Within ML-r2SCAN meta-GGA, BaAg₂In₂ in Pnma, no. 62 is found to have an interband ε2 at 1 eV of 35.1. Within ML-r2SCAN shifted to the HSE06 gap, CsGd(CCl₂)₄ in Cc, no. 9 is found to have a V-number of 42.1. Within ML-r2SCAN meta-GGA, La₂Sn₆Si₃ in Fm3̄m, no. 225 is found to have a vl of 3.96 km/s. Nb₂Zn₃Al in P6₃/mmc, no. 194 was studied in ML-r2SCAN meta-GGA, where its smallest principal Drude plasma energy ħω_p equals 2.93 eV. A neutral B vacancy in InB3N4 in Cm (B-rich) was studied in ML-r2SCAN meta-GGA, where its change in total magnetic moment equals 1.56 Bohr magnetons. Within ML-r2SCAN+rVV10 with HSE06 band edges, Sb on Sn's site in La3CuSnSe7 in P63 (in the growth that favours it most) (remark: further charges may be stable) is found to have a formation energy E_f of the defect with charge +1 for a Fermi level at the top of the valence band of -0.51 eV. Zr₂Be₂Nb₃Ni₆ in I4/mmm, no. 139 was studied in ML-r2SCAN meta-GGA, where its estimated band gap in the presence of spin-orbit coupling equals 0.00 eV. Within ML-r2SCAN meta-GGA, BaRb₆Sn₁₂ in P1, no. 1 is found to have a maximum phonon gap width Δω_max of 15 cm⁻¹. SrCoRhP₂ in I4̄m2, no. 119 was studied in ML-r2SCAN meta-GGA, where its θD equals 355 K. ZnInGaAg₂TeS₄ in P2₁2₁2₁, no. 19 was studied in ML-r2SCAN meta-GGA, where its unsigned hydrostatic piezo coefficient dh equals 0.31 pC/N. In₇S₁₀ in R32, no. 155 was studied in ML-r2SCAN with spin–orbit coupling, where its r2SCAN band gap with spin-orbit coupling equals 2.01 eV. Within ML-r2SCAN+U+rVV10 shifted to the HSE06 gap, Mo₃PoI₇ in P3m1, no. 156 is found to have a photon energy at which the direct absorption coefficient reaches 1 μm⁻¹ of 2.11 eV. a GaAs₁₋ₓPₓ (x = 0.0625)/InₓAl₁₋ₓP (x = 0.0625) heterostructure, strained to In₀.₂₅Ga₀.₇₅As (110) was studied in ML-HSE06 with spin–orbit coupling, where its estimated energy gap of GaAs₀.₉₃₇₅P₀.₀₆₂₅ equals 0.92 eV. Within ML-r2SCAN meta-GGA, Ca₂YSnO in P4/mmm, no. 123 is found to have a speed of sound (transverse waves) of 3.20 km/s. Within ML-r2SCAN shifted to the HSE06 gap with spin–orbit coupling, CsPbCrBr₆ in P2₁, no. 4 is found to have a V-number of 10.6. Sr₂MnV₂O₈(OH) in P1̄, no. 2 was studied in ML-r2SCAN+U, where its average speed of sound equals 3.64 km/s.